The following values are all machine-learning estimates of the named functional's results, rather than calculations or measurements. Some random noise has been added.

Estimated complex binding energy (sum of the two neutral formation energies minus that of the neutral pair) for the centre in zinc-blende ZnTe resulting from the capture of an extra C atom between lattice sites by an empty Zn lattice site (surrogate HSE06): 2.4 eV.
The table lists the surrogate HSE06 defect-pair binding energy (all species neutral, positive for attraction) for the first-neighbour pair formed by Bi at a site normally held by As and Bi occupying one As site in zinc-blende GaAs as -0.1 eV.
With surrogate HSE06, the binding energy (drop in energy from two distant neutral defects to one neutral pair) for the nearest-neighbour configuration of Nb at an interstitial site and substitutional P on the O site in BeO (P63mc) is 8.0 eV.
The surrogate HSE06 number for the defect-pair binding energy of the W interstitial with an interstitial Ru atom as its nearest neighbour in bulk hexagonal BN (remark: all defects neutral) is 1.4 eV.
The surrogate HSE06 result for the binding energy (separated minus paired, all defects neutral) of a pair of adjacent defects in rhombohedral LaAlO3 comprising Bi on the La sublattice and a vacant Al site is about 3.71 eV.
With exchange and correlation described by surrogate HSE06, the binding energy (cost of moving the two defects far apart, all species neutral) for an interstitial Zn atom in the first coordination shell of vanadium substituting for Sc in Sc2O3 is about 1.5 eV.
If you need the pairwise binding energy for one Se atom in place of a host O atom paired with the As-on-O substitution at nearest-neighbour distance in orthorhombic Si2N2O (remark: all defects neutral), surrogate HSE06 gives -0.6 eV.
Note on a defect pair in GaN with one O atom in an interstitial position next to a single O interstitial: neutral binding energy (referenced to the two isolated neutral defects, positive if pairing is favoured) with surrogate HSE06 is 1.30 eV.
With exchange and correlation described by surrogate HSE06, the neutral binding energy (referenced to the two isolated neutral defects, positive if pairing is favoured) for an adsorbed Ag atom trapped at the W vacancy in monolayer WS2 is 2.85 eV.
Evaluating the pair binding energy (energy of the isolated neutral defects minus that of the neutral pair) for a vacancy on the S sublattice adjacent to Li substituting for W in bulk 2H-WS2 with surrogate HSE06 gives 1.4 eV.
As for one Mn atom in an interstitial position immediately neighbouring the Ti_i defect in wurtzite ZnO, the binding energy (separated minus paired, all defects neutral) with surrogate HSE06 comes out at about 1.7 eV.
For a defect pair in θ-Al2O3 with the V_O defect next to the Mn-on-Al substitution (remark: all defects neutral), the surrogate HSE06 pairwise binding energy is 0.4 eV.
For substitutional W on the In site as a nearest neighbour of C substituting for P in InP (F-43m), surrogate HSE06 gives the pair binding energy (energy of the isolated neutral defects minus that of the neutral pair) as 1.1 eV.
With exchange and correlation described by surrogate HSE06, the defect-pair binding energy (all species neutral, positive for attraction) for a single Pt interstitial immediately neighbouring Sc on the Ti sublattice in rutile TiO2 is about 3.4 eV.
We consider orthorhombic Si2N2O containing the C_O substitutional defect and an interstitial W atom as nearest neighbours, for which the surrogate HSE06 binding energy (neutral pair relative to its separate neutral parts, positive if bound) is 5.8 eV.
Using surrogate HSE06, we find that the pairing energy (isolated neutral defects minus neutral pair, positive if bound) for Ga2O3 (C2/m) with a single Ga vacancy sitting right next to the Sc_Ga substitutional defect is 0.1 eV.
The neutral complex binding energy obtained with surrogate HSE06 for a defect pair in bulk 2H-WS2 with a single Se atom replacing S next to one Cu atom in place of a host W atom is 0.2 eV.
